film of cubic La(111) on hexagonal SrPd$_5$(0001) by ML-r2SCAN+rVV10 (remark: this method failed a lab check) => work of separation 4.34 J/m²
Mg4Sc2Ge3 (C2/m) by ML-DFT-r2SCAN => plasma frequency 2.77 eV
melt-quenched amorphous 44.7HfO$_2$·43.6GeO$_2$·11.7Ta$_2$O$_5$ by ML-r2SCAN+rVV10 (remark: a learned potential made the glass) => formation energy -2.78 eV/atom
Mg$_2$ScGaO$_5$ (Cmcm, orthorhombic) by ML-DFT-r2SCAN => shear modulus 89 GPa
face-centered cubic Pd, single titanium impurity atom by ML-DFT-r2SCAN => heat of solution from its element -3.23 eV
monolayer α-In2Se3 (octahedral In down) on Mo(100) by ML-r2SCAN+rVV10 => unrelaxed work of separation 5.37 J/m²
melt-quenched amorphous 92GeO$_2$·8MgO by ML-DFT-r2SCAN (remark: a learned potential made the glass) => estimated gap with tail states 3.54 eV
amorphous Y$_{0.9}$Ti$_{0.1}$O$_{0.94}$N$_{0.4}$/Ge stack by ML-r2SCAN with hybrid band edges (remark: a learned potential made the glass; this method failed a lab check) => electron barrier 1.82 eV
Li$_3$In$_2$AlTe$_6$ (I-42d, tetragonal) by ML-G0W0 with spin-orbit coupling => estimated band gap 2.79 eV
melt-quenched amorphous 54.7SiO$_2$·40TiO$_2$·5.3Y$_2$O$_3$ by ML-r2SCAN+rVV10 (remark: a learned potential made the glass) => Young's modulus 78 GPa
film of antifluorite Na$_2$Te(111) on monoclinic BaBiO$_3$(20-1) by ML-r2SCAN+rVV10 with HSE06 band edges => valence offset (film less substrate) -0.44 eV
Zn$_2$MnTaO$_6$ (P1, triclinic) by ML-r2SCAN+U (remark: without LO-TO splitting) => top optical phonon 789 cm-1
Pd(001) on TiO2(001) (brookite structure) by ML-r2SCAN+rVV10 with HSE06 band edges => electron barrier 1.03 eV
MgBeS$_2$ (P3m1, trigonal) by ML-DFT-r2SCAN => mean linear thermal expansion at 300 K 7.0 ppm/K
largely disordered LuNb on amorphous Al2O3 by ML-DFT-r2SCAN (remark: a learned potential made the glass) => unrelaxed work of separation 4.42 J/m²
InSiAgAu (P3m1, trigonal) by ML-DFT-r2SCAN => plasma frequency 6.12 eV